Estimates for ideal, clean interfaces

ThRh3 (111)/Fe3O4 (111) stack / ML-r2SCAN+rVV10 / work of separation: 4.1 J/m²
Pnnm PtGe2(110) on I4/mmm In(110) / ML-r2SCAN+rVV10 / work of separation: 1.2 J/m²
Pnma Ru2Si(010) on F-43m ErNiSb(110) / ML-r2SCAN+rVV10 (remark: this method failed a lab check: work of separation) / work of separation: 3.2 J/m²
CaCN2 (01-12)/BAsO4 (100) stack / ML-r2SCAN+rVV10 / work of separation: 0.5 J/m²
fcc Co (100)/Ta2O5 (110) stack / ML-r2SCAN+rVV10 (remark: this method failed a lab check: work of separation) / work of separation: 1.2 J/m²
YOF (0001)/Na4OI2 (001) stack / ML-r2SCAN+rVV10 / work of separation: 0.2 J/m²
YNi2 (100)/Fe (110) stack / ML-r2SCAN+rVV10 / work of separation: 3.6 J/m²
WC (10-10)/Ta3Al2C (100) stack / ML-r2SCAN+rVV10 / work of separation: 4.2 J/m²
WSe2 (0001)/AlAs (110) stack / ML-r2SCAN+rVV10 / work of separation: 0.3 J/m²
ScB2 (11-20)/Pd3Te2 (010) stack / ML-r2SCAN+rVV10 / work of separation: 2.7 J/m²
CaS (100)/SrP (10-10) stack / ML-r2SCAN+rVV10 / work of separation: 0.8 J/m²
NbB2 (0001)/TaMoN (001) stack / ML-r2SCAN+rVV10 / work of separation: 3.1 J/m²